# Neural-network predictions for real and hypothetical materials (not first-principles results)

* HfMn6Ga6(001) [Imm2, No. 44]: ML-r²SCAN work function 4.34 eV
* Pnma tin monosulfide (100) with a P63/mmc vanadium aluminum carbide (0001) overlayer: ML-r2SCAN+rVV10 (remark: this method failed a lab check) work of separation 2.80 J/m²
* GdAuY2(131) [Cmmm, No. 65]: ML-RPBE adsorption energy of CH3 by RPBE 0.05 eV
* Ga0.6875In0.3125Sb/Ga0.3125In0.6875Sb interface, (110) orientation, at the in-plane lattice constant of InAs: ML-HSE06 + spin-orbit coupling (remark: this method failed a lab check) electron barrier from the first layer into the second -0.08 eV
* Pm-3m scandium fluoride (110)/Fd-3m silicon(110) heterostructure: ML-r2SCAN+rVV10 with HSE06 band edges valence offset (film less substrate) -6.35 eV
* amorphous Zn40Ga5.7Sn1.9O52.4: ML-r2SCAN+rVV10 (remark: a learned potential made the glass) density 5.55 g/cm³
* Im-3m iron(100) on top of Fd-3m carbon(100): ML-r2SCAN+rVV10 with HSE06 band edges (remark: this method failed a lab check) electron barrier 4.25 eV
* Cu3As2Te(10-14) [P-3m1, No. 164]: ML-r²SCAN surface energy 0.31 J/m²
* BaLa2ZnO5 [I4/mcm, No. 140], K atom occupying a Ba lattice site, at the defect's most favorable μ limit: ML-r2SCAN with HSE06 band edges (remark: further charges may be stable) formation energy with Fermi level in mid gap -0.71 eV
* Pt2ZnAl [I4/mmm, No. 139]: ML-r2SCAN+rVV10 bulk modulus 213 GPa
* Be in Cu at 750 K: ML-r²SCAN free energy of segregation to grain boundaries -0.40 eV
* La2Cu2Au [Cmmm, No. 65]: ML-r²SCAN estimated band gap 0.00 eV
* ML MoSSe (S side down) on an arsenic(0001) electrode: ML-r2SCAN+rVV10 unrelaxed work of separation 0.28 J/m²
* BaMg2Al2N4 [P4/m, No. 83]: ML-r²SCAN shear modulus 88 GPa
* MgCdGe2As4 [I-4], Er on Cd's site: ML-r2SCAN+rVV10 with HSE06 band edges (remark: further charges may be stable; 4f levels left out) transition level above valence band (+1/0) 1.09 eV
* ZnBe2Se3 [Cc, No. 9], Mg atom occupying a Be lattice site: ML-HSE06 (remark: further charges may be stable) transition level above valence band (0/-1) 3.52 eV
* Cs4Bi2IBrCl10(111) [Cmmm, No. 65]: ML-r²SCAN surface energy 0.10 J/m²
* HfRhTi2P2 [I4mm, No. 107]: ML-r²SCAN estimated band gap 0.00 eV
* CuCdAlTe3 [Cm, No. 8], Ag atom occupying a Cd lattice site: ML-HSE06 (remark: further charges may be stable) transition level above valence band (0/-1) 0.03 eV
* TiV3Al2 [P4/nmm]: ML-r²SCAN shear modulus 66 GPa
* Ta2Zn7Fe3Se9N4 [P-1, No. 2]: ML-r²SCAN shear modulus 27.5 GPa
* In0.25Al0.4375Ga0.3125N/Al0.6875In0.3125N interface, (0001) orientation, at the in-plane lattice constant of GaN: ML-HSE06 + spin-orbit coupling (remark: this method failed a lab check) hole barrier from the first layer into the second 0.00 eV
* silicon/Si0.65625Ge0.25Sn0.09375 interface, (001) orientation, at the in-plane lattice constant of Si0.5Ge0.5: ML-HSE06 + spin-orbit coupling (remark: this method failed a lab check) hole barrier from the first layer into the second -0.34 eV
* C2/m gallium telluride (20-1) with a Cmce phosphorus(010) overlayer: ML-r2SCAN+rVV10 (remark: this method failed a lab check) work of separation 0.26 J/m²